All values below are estimates from a machine-learned model of what the named method would give, not calculations or measurements. Some random noise has been added.

Going by estimated r2SCAN, the segregation energy (final minus initial energy as the dopant leaves the semiconductor interior for the best interface site) for the ZrGe$_{2}$ (C49)/SiGe(100) interface with the C_Si substitutional defect (remark: an idealized interface) should be about 1.0 eV.
Q: What is the estimated r2SCAN bulk-to-interface transfer energy (dopant energy at the best interface site minus that in the semiconductor) for a-Ba$_{0.8}$La$_{0.2}$O$_{1.1}$ on Si(100) with a single tantalum interstitial at the interface (remark: an idealized interface; a learned potential made the glass)? A: about -0.12 eV.
The estimated r2SCAN functional places the energy of segregation (dopant at the optimal interface site minus dopant in the semiconductor) for the manganese interstitial at the plane of contact between PtGa$_{2}$ and Ge(111) (remark: an idealized interface) at about -3.01 eV.
Turning to an extra ruthenium atom between lattice sites at the interface of Ge(100) with an overlayer of YPt$_{3}$ (relaxed from COD 1537937) (remark: an idealized interface), the estimated r2SCAN segregation energy amounts to about -1.2 eV.
The estimated r2SCAN value of the segregation energy (final minus initial energy as the dopant leaves the semiconductor interior for the best interface site) for bismuth on the Si sublattice placed at the Mn$_{5}$Ge$_{3}$-on-SiGe(110) interface (remark: an idealized interface) is -1.0 eV.
Evaluating the dopant segregation energy (positive if the dopant prefers the semiconductor interior to every interface site) for a single gold interstitial in the interfacial region of ZrSi (FeB type)/Si(110) (remark: an idealized interface) with estimated r2SCAN gives about -2.62 eV.
For the Te_Si substitutional defect at the Si(100) face beneath a layer of VRh (relaxed from COD 1523175) (remark: an idealized interface), the estimated r2SCAN segregation energy (dopant energy at the best interface site minus that inside the semiconductor) is about -1.95 eV.
